Crystal  Method  Remark  VBO (β-Al$_{0.25}$In$_{0.25}$Ga$_{1.5}$O$_{3}$ relative to β-Y$_{2}$Te$_{3}$) [eV]
junction between β-Al$_{0.25}$In$_{0.25}$Ga$_{1.5}$O$_{3}$ and β-Y$_{2}$Te$_{3}$ on a ($\bar{2}$01) β-Al$_{0.25}$Ga$_{1.75}$O$_{3}$ substrate  an ML model of a dielectric-dependent hybrid + spin-orbit coupling  this method failed a lab check  -0.72